A fitted model's guesses for possibly hypothetical materials:

[ML-r2SCAN] SbON (Amm2): average lattice thermal conductivity κ_L at 300 K without isotope scattering (Boltzmann transport equation, r2SCAN) = 11 W m-1 K-1
[ML-r2SCAN] PO2 (Pmn21), at 300 K: lattice contribution to thermal conductivity in the isotopically pure limit = 5 W m-1 K-1
[ML-r²SCAN+rVV10] Mg6Se5S (C2/m), at 300 K: lattice contribution to thermal conductivity in the isotopically pure limit = 5 W m-1 K-1
[ML-r²SCAN+U] NiV4Na3CO14 (P-1), at 300 K: lattice contribution to thermal conductivity in the isotopically pure limit = 1.6 W m-1 K-1
[ML-r²SCAN+rVV10] SnGaCsTe4 (P4/n), temperature: 300: average lattice thermal conductivity κ_L at 300 K without isotope scattering (Boltzmann transport equation, r2SCAN) = 0.6 W m-1 K-1
[ML-r2SCAN] Cr2ZnBaO8 (R-3), at 300 K: lattice contribution to thermal conductivity in the isotopically pure limit = 1.9 W m-1 K-1
[ML-r²SCAN+rVV10] chalcopyrite SnMgSb2, at 300 K: lattice contribution to thermal conductivity in the isotopically pure limit = 8 W m-1 K-1
[ML-r2SCAN] Sc3CaBa3P5N6 (P21212): average lattice thermal conductivity κ_L at 300 K without isotope scattering (Boltzmann transport equation, r2SCAN) = 2.4 W m-1 K-1
[ML-r2SCAN] Be2CdGe2O7 (P-1), at 300 K: lattice contribution to thermal conductivity in the isotopically pure limit = 6 W m-1 K-1
[ML-r2SCAN] ThSb2O7 (C2/m), at 300 K: lattice contribution to thermal conductivity in the isotopically pure limit = 7 W m-1 K-1
[ML-r²SCAN+rVV10] EuRbSbS3 (P21/c), at 300 K: lattice contribution to thermal conductivity in the isotopically pure limit = 0.8 W m-1 K-1
[ML-r²SCAN+U] V3CoO8 (P1), at 300 K: lattice contribution to thermal conductivity in the isotopically pure limit = 5 W m-1 K-1
[ML-r2SCAN] RaTe (Fm-3m), temperature: 300: average lattice thermal conductivity κ_L at 300 K without isotope scattering (Boltzmann transport equation, r2SCAN) = 6 W m-1 K-1
[ML-r2SCAN] Bi2Zn3S3O14 (P21/m), at 300 K: lattice contribution to thermal conductivity in the isotopically pure limit = 1.0 W m-1 K-1
[ML-r²SCAN+U] Fe4BeSr3Si3O16 (P-1), at 300 K: lattice contribution to thermal conductivity in the isotopically pure limit = 2.2 W m-1 K-1
[ML-r2SCAN] Na2Ge3P3 (C2/m), temperature: 300: average lattice thermal conductivity κ_L at 300 K without isotope scattering (Boltzmann transport equation, r2SCAN) = 1.6 W m-1 K-1
[ML-r2SCAN] Sr4V2O9 (P-3c1): average lattice thermal conductivity κ_L at 300 K without isotope scattering (Boltzmann transport equation, r2SCAN) = 1.2 W m-1 K-1
[ML-r2SCAN] Sn2AlTaPr2Ba2O13 (P21), at 300 K: lattice contribution to thermal conductivity in the isotopically pure limit = 2.9 W m-1 K-1
[ML-r²SCAN+rVV10] AlInCdSe4 (I-4): average lattice thermal conductivity κ_L at 300 K without isotope scattering (Boltzmann transport equation, r2SCAN) = 4 W m-1 K-1
[ML-r2SCAN] CdZn2BeAs3P (Pc), at 300 K: lattice contribution to thermal conductivity in the isotopically pure limit = 2.4 W m-1 K-1
[ML-r²SCAN+rVV10] Fr2S2 (Ama2), at 300 K: lattice contribution to thermal conductivity in the isotopically pure limit = 0.6 W m-1 K-1
[ML-r²SCAN+rVV10] CaSe (Fm-3m): average lattice thermal conductivity κ_L at 300 K without isotope scattering (Boltzmann transport equation, r2SCAN) = 21 W m-1 K-1
[ML-r2SCAN] Tm2O2Se (P-3m1), at 300 K: lattice contribution to thermal conductivity in the isotopically pure limit = 16 W m-1 K-1
[ML-r2SCAN] SnBi2F8 (C2/m): average lattice thermal conductivity κ_L at 300 K without isotope scattering (Boltzmann transport equation, r2SCAN) = 1.1 W m-1 K-1
[ML-r2SCAN] K2AsOF5 (I4mm), at 300 K: lattice contribution to thermal conductivity in the isotopically pure limit = 0.8 W m-1 K-1
[ML-r2SCAN] TlBF4 (Pnma), at 300 K: lattice contribution to thermal conductivity in the isotopically pure limit = 0.5 W m-1 K-1
[ML-r²SCAN+U] Cu2SiO3 (Imm2), at 300 K: lattice contribution to thermal conductivity in the isotopically pure limit = 4 W m-1 K-1
[ML-r2SCAN] Al2BiNdO6 (Imm2), at 300 K: lattice contribution to thermal conductivity in the isotopically pure limit = 4 W m-1 K-1
[ML-r2SCAN] WZnO4 (P21/c), at 300 K: lattice contribution to thermal conductivity in the isotopically pure limit = 5 W m-1 K-1
[ML-r2SCAN] As2Se5 (P-1), temperature: 300: average lattice thermal conductivity κ_L at 300 K without isotope scattering (Boltzmann transport equation, r2SCAN) = 0.6 W m-1 K-1
[ML-r²SCAN+rVV10] Tl3Mg3Si6P19 (P1), temperature: 300: average lattice thermal conductivity κ_L at 300 K without isotope scattering (Boltzmann transport equation, r2SCAN) = 1.4 W m-1 K-1
[ML-r2SCAN] CsLiZr2Pd2N6 (P-4): average lattice thermal conductivity κ_L at 300 K without isotope scattering (Boltzmann transport equation, r2SCAN) = 5 W m-1 K-1